Surrogate-model predictions

Zr(0001)–W5Si3(101) interface by surrogate r2SCAN+rVV10 (remark: this method has passed no lab check, and failed one on pairs that react) -> work of separation 4.46 J/m²
YZn(110) (Pm-3m) on a TiCoSb(110) (F-43m) substrate by surrogate r2SCAN+rVV10 (remark: this method failed a lab check: work of separation) -> work of separation 2.61 J/m²
CaI2(0001) (P-3m1) on a ZnS(0001)B (P6_3mc) substrate by surrogate r2SCAN+rVV10 -> work of separation 0.21 J/m²
YZn(100) (Pm-3m) on a La2O2S(01-11) (P-3m1) substrate by surrogate r2SCAN+rVV10 (remark: this method failed a lab check: work of separation) -> work of separation 1.27 J/m²
Ir(100) (Fm-3m) on a Ti2InN(0001) (P6_3/mmc) substrate by surrogate r2SCAN+rVV10 -> work of separation 7.14 J/m²
P42/mnm MoO2(100) on C2/m TaSb2(001) by surrogate r2SCAN+rVV10 -> work of separation 2.5 J/m²
Cmc21 Rb2Se3(010) on Cmc21 Bi2GeO5(100) by surrogate r2SCAN+rVV10 -> work of separation 0.63 J/m²
I41/amd Mo2N(101) on P4/mmm TiAl(110) by surrogate r2SCAN+rVV10 -> work of separation 4.1 J/m²
MgAu(110) (Pm-3m) on a TiAlN2(110) (P4/mmm) [rock salt (100)] substrate by surrogate r2SCAN+rVV10 -> work of separation 1.15 J/m²
SrZnF4(001) (I4_1/a) on a ZnTe(100) (F-43m) substrate by surrogate r2SCAN+rVV10 -> work of separation 0.44 J/m²
Mo3Ga(110) (Pm-3n) on a Ru5Si3(110) (Pbam) substrate by surrogate r2SCAN+rVV10 -> work of separation 5.39 J/m²
R3m MoS2(0001) on R3m Sb2TeSe2(0001) by surrogate r2SCAN+rVV10 -> work of separation 0.3 J/m²
Fm-3m LuS(100) on Fm-3m LaMg3(111) by surrogate r2SCAN+rVV10 -> work of separation 1.28 J/m²
Fm-3m Co2FeAl(111) on C2/m BaBiO3(001) by surrogate r2SCAN+rVV10 (remark: this method failed a lab check: work of separation) -> work of separation 2.17 J/m²
P63mc ZnO(10-10) on R-3m CdCl2(0001) by surrogate r2SCAN+rVV10 -> work of separation 0.33 J/m²
Ti2N(111) (P4_2/mnm) on a Ni3C(10-14) (R-3c) substrate by surrogate r2SCAN+rVV10 -> work of separation 4.47 J/m²